Task: estimate the ML-r²SCAN, quasi-harmonic to first order result for orthorhombic V9Cu (Cmmm).
Answer: r2SCAN-calculated average linear thermal expansivity at T = 300 K 8.9 10⁻⁶/K

Q: What does ML-r2SCAN give for In2Ge2O7 (C2/m)?
A: The average linear thermal expansion coefficient at 300 K is 3.0 10⁻⁶/K.

Task: estimate the ML-r²SCAN, quasi-harmonic to first order result for Ta6Ti6BiSbRh2 (P4/mmm).
Answer: r2SCAN-calculated average linear thermal expansivity at T = 300 K 7.8 10⁻⁶/K

Task: estimate the ML-r²SCAN, quasi-harmonic to first order result for Ag6SnSb (P-6m2).
Answer: r2SCAN-calculated average linear thermal expansivity at T = 300 K 23.8 10⁻⁶/K

Task: estimate the ML-r²SCAN, quasi-harmonic to first order result for Ti6Fe5Ni (Cmmm).
Answer: r2SCAN-calculated average linear thermal expansivity at T = 300 K 8.8 10⁻⁶/K

Task: estimate the ML-r²SCAN, quasi-harmonic to first order result for SrMgO3 (Pm-3m).
Answer: r2SCAN-calculated average linear thermal expansivity at T = 300 K 15.7 10⁻⁶/K

Task: estimate the ML-r²SCAN, quasi-harmonic to first order result for trigonal MgZn4O5 (P3m1).
Answer: r2SCAN-calculated average linear thermal expansivity at T = 300 K 4.0 10⁻⁶/K

Task: estimate the ML-r²SCAN, quasi-harmonic to first order result for tetragonal SrGeP (I4_1md).
Answer: r2SCAN-calculated average linear thermal expansivity at T = 300 K 17.8 10⁻⁶/K

Q: What does ML-r²SCAN, quasi-harmonic to first order give for orthorhombic MgScTiN (Imm2)?
A: The r2SCAN-calculated average linear thermal expansivity at T = 300 K is 9.2 10⁻⁶/K.

Q: What does ML-r²SCAN, quasi-harmonic to first order give for AuNiAs (P4/mbm)?
A: The r2SCAN-calculated average linear thermal expansivity at T = 300 K is 15.3 10⁻⁶/K.

Q: What does ML-r²SCAN, quasi-harmonic to first order give for tetragonal Mg4Rh5 (I4/m)?
A: The r2SCAN-calculated average linear thermal expansivity at T = 300 K is 11.3 10⁻⁶/K.

Q: What does ML-r²SCAN+rVV10 give for monoclinic AgAs2 (P2_1/c)?
A: The average linear thermal expansion coefficient at 300 K is 11.6 10⁻⁶/K.

Task: estimate the ML-r2SCAN result for tetragonal MgFeGe (P4/nmm).
Answer: average linear thermal expansion coefficient at 300 K 14.3 10⁻⁶/K

Task: estimate the ML-r²SCAN, quasi-harmonic to first order result for La8YAl7O24 (Pnma).
Answer: r2SCAN-calculated average linear thermal expansivity at T = 300 K 8.2 10⁻⁶/K

Task: estimate the ML-r²SCAN, quasi-harmonic to first order result for triclinic Y22Mg19Fe8Co3 (P1).
Answer: r2SCAN-calculated average linear thermal expansivity at T = 300 K 13.3 10⁻⁶/K

Q: What does ML-r2SCAN give for cubic Sr3B2N4 (Fd-3m)?
A: The average linear thermal expansion coefficient at 300 K is 10.6 10⁻⁶/K.

Task: estimate the ML-r2SCAN result for trigonal Nb4Se (P-3).
Answer: average linear thermal expansion coefficient at 300 K 8.4 10⁻⁶/K

Q: What does ML-r²SCAN, quasi-harmonic to first order give for cubic Ga4C3 (I-43d)?
A: The r2SCAN-calculated average linear thermal expansivity at T = 300 K is 7.7 10⁻⁶/K.

Task: estimate the ML-r²SCAN, quasi-harmonic to first order result for tetragonal Ir4CrGa3 (I4/mcm).
Answer: r2SCAN-calculated average linear thermal expansivity at T = 300 K 9.1 10⁻⁶/K

Task: estimate the ML-r²SCAN, quasi-harmonic to first order result for rhombohedral hafnium(IV) nitride (R-3m).
Answer: r2SCAN-calculated average linear thermal expansivity at T = 300 K 8.4 10⁻⁶/K

Task: estimate the ML-r²SCAN, quasi-harmonic to first order result for hexagonal AgTl (P6_3/mmc).
Answer: r2SCAN-calculated average linear thermal expansivity at T = 300 K 25.0 10⁻⁶/K

Q: What does ML-r²SCAN, quasi-harmonic to first order give for cubic Ag5Sn (F-43m)?
A: The r2SCAN-calculated average linear thermal expansivity at T = 300 K is 26.1 10⁻⁶/K.

Q: What does ML-r2SCAN give for orthorhombic CaMg2Pt6 (I2_12_12_1)?
A: The average linear thermal expansion coefficient at 300 K is 10.8 10⁻⁶/K.

Task: estimate the ML-r²SCAN+rVV10 result for monoclinic Sm2Tm2Se3S3 (C2).
Answer: average linear thermal expansion coefficient at 300 K 9.5 10⁻⁶/K